{"formula": "orthorhombic C₉H₁₄Rh₂O₂S", "sg": "Pna2₁, #33", "xc": "ML-r2SCAN + spin-orbit coupling", "spin-splitting coefficient α_VB [eV Å]": 0.0945}
{"formula": "monoclinic Ga₂Y₄Te₇Se₂O₂", "sg": "C2/m, #12", "xc": "ML-r2SCAN + spin-orbit coupling", "spin-splitting coefficient α_VB [eV Å]": 0.0000}
{"formula": "rhombohedral YHClF", "sg": "R3̄m, #166", "xc": "ML-r2SCAN + spin-orbit coupling", "spin-splitting coefficient α_VB [eV Å]": 0.0000}
{"formula": "trigonal Mg₂PoBr₂", "sg": "P3̄m1, #164", "xc": "ML-r2SCAN + spin-orbit coupling", "spin-splitting coefficient α_VB [eV Å]": 0.0000}
{"formula": "MgPo(YO3)2", "sg": "R-3", "xc": "ML-r2SCAN + spin-orbit coupling", "spin-splitting coefficient α_VB [eV Å]": 0.0000}
{"formula": "monoclinic C₆H₅Cl₂O", "sg": "P2₁/c, #14", "xc": "ML-r2SCAN + spin-orbit coupling", "spin-splitting coefficient α_VB [eV Å]": 0.0000}
{"formula": "monoclinic Ag₆Ti₆Sr₂BaO₁₈", "sg": "P2₁, #4", "xc": "ML-r2SCAN + spin-orbit coupling", "spin-splitting coefficient α_VB [eV Å]": 0.0999}
{"formula": "Sn3Bi4PbO12F4", "sg": "P-1", "xc": "ML-r2SCAN + spin-orbit coupling", "spin-splitting coefficient α_VB [eV Å]": 0.0000}
{"formula": "Li2AcReN4", "sg": "Pmn21", "xc": "ML-r2SCAN + spin-orbit coupling", "spin-splitting coefficient α_VB [eV Å]": 0.0944}
{"formula": "monoclinic RhSc₆Cl₁₁", "sg": "C2/m, #12", "xc": "ML-r2SCAN + spin-orbit coupling", "spin-splitting coefficient α_VB [eV Å]": 0.0000}
{"formula": "LiMg3(HSbO4)2(SbO4)", "sg": "C2/c", "xc": "ML-r2SCAN + spin-orbit coupling", "spin-splitting coefficient α_VB [eV Å]": 0.0000}
{"formula": "orthorhombic CuK₃TeS₉", "sg": "Cmce, #64", "xc": "ML-r2SCAN + spin-orbit coupling", "spin-splitting coefficient α_VB [eV Å]": 0.0000}
{"formula": "tetragonal V₂U₃Na₂O₁₅", "sg": "I4₁/amd, #141", "xc": "ML-r2SCAN + spin-orbit coupling", "spin-splitting coefficient α_VB [eV Å]": 0.0000}
{"formula": "monoclinic boron diselenide", "sg": "P2₁/c, #14", "xc": "ML-r2SCAN + spin-orbit coupling", "spin-splitting coefficient α_VB [eV Å]": 0.0000}
{"formula": "normal spinel lithium zinc chloride", "xc": "ML-r2SCAN + spin-orbit coupling", "spin-splitting coefficient α_VB [eV Å]": 0.0000}
{"formula": "monoclinic InLi₅O₅", "sg": "C2/m, #12", "xc": "ML-r2SCAN + spin-orbit coupling", "spin-splitting coefficient α_VB [eV Å]": 0.0000}
{"formula": "monoclinic SnCaGeSe₄", "sg": "P2₁/m, #11", "xc": "ML-r2SCAN + spin-orbit coupling", "spin-splitting coefficient α_VB [eV Å]": 0.0000}
{"formula": "Y2TeSeS", "sg": "C2/m", "xc": "ML-r2SCAN + spin-orbit coupling", "spin-splitting coefficient α_VB [eV Å]": 0.0000}
{"formula": "orthorhombic KBiS₄C₄O₄", "sg": "P2₁2₁2, #18", "xc": "ML-r2SCAN + spin-orbit coupling", "spin-splitting coefficient α_VB [eV Å]": 0.0829}
{"formula": "tetragonal Ag₂LiPSe₄", "sg": "I4̄2m, #121", "xc": "ML-r2SCAN + spin-orbit coupling", "spin-splitting coefficient α_VB [eV Å]": 0.1536}
{"formula": "triclinic selenium(VI) oxide", "sg": "P1̄, #2", "xc": "ML-r2SCAN + spin-orbit coupling", "spin-splitting coefficient α_VB [eV Å]": 0.0000}
{"formula": "cubic TcTiO₄", "sg": "F4̄3m, #216", "xc": "ML-r2SCAN + spin-orbit coupling", "spin-splitting coefficient α_VB [eV Å]": 0.0353}
{"formula": "trigonal protonated trititanate", "sg": "P3m1, #156", "xc": "ML-r2SCAN + spin-orbit coupling", "spin-splitting coefficient α_VB [eV Å]": 0.0398}
{"formula": "triclinic Rh₂TlBa₃F₁₇", "sg": "P1̄, #2", "xc": "ML-r2SCAN + spin-orbit coupling", "spin-splitting coefficient α_VB [eV Å]": 0.0000}
{"formula": "trigonal BaPtP₂O₈", "sg": "P3̄, #147", "xc": "ML-r2SCAN + spin-orbit coupling", "spin-splitting coefficient α_VB [eV Å]": 0.0000}
{"formula": "trigonal AlSnSbO₆", "sg": "P3̄1c, #163", "xc": "ML-r2SCAN + spin-orbit coupling", "spin-splitting coefficient α_VB [eV Å]": 0.0000}
{"formula": "Hg2Mo2O7", "sg": "P2/c", "xc": "ML-r2SCAN + spin-orbit coupling", "spin-splitting coefficient α_VB [eV Å]": 0.0000}
{"formula": "Sr2Sc3Sb3O14", "sg": "C2/m", "xc": "ML-r2SCAN + spin-orbit coupling", "spin-splitting coefficient α_VB [eV Å]": 0.0000}
{"formula": "orthorhombic AgRb₂Sb", "sg": "Cmcm, #63", "xc": "ML-r2SCAN + spin-orbit coupling", "spin-splitting coefficient α_VB [eV Å]": 0.0000}
{"formula": "monoclinic Bi₄Al₂Sr₃", "sg": "C2/c, #15", "xc": "ML-r2SCAN + spin-orbit coupling", "spin-splitting coefficient α_VB [eV Å]": 0.0000}
{"formula": "triclinic FeTaScLiSrS₇", "sg": "P1̄, #2", "xc": "ML-r2SCAN + spin-orbit coupling", "spin-splitting coefficient α_VB [eV Å]": 0.0000}
{"formula": "BaLa6Sn6S16", "sg": "Cmcm", "xc": "ML-r2SCAN + spin-orbit coupling", "spin-splitting coefficient α_VB [eV Å]": 0.0000}